# Approximate values from a learned model (not first-principles results)

Task: estimate the ML-r2SCAN + SOC result for orthorhombic Bi3Ag3CuSb3Se8 [#44].
Answer: r2SCAN gap with the coupling 0.2 eV

Q: What does ML-r2SCAN + SOC give for RbYS2O8 [P-3m1]?
A: The r2SCAN gap with the coupling is 5.8 eV.

Task: estimate the ML-r2SCAN + SOC result for monoclinic TaNaO2F2 [#14].
Answer: r2SCAN gap with the coupling 4.5 eV

Task: estimate the ML-r2SCAN + SOC result for orthorhombic SrB2As6 [#42].
Answer: r2SCAN gap with the coupling 0.9 eV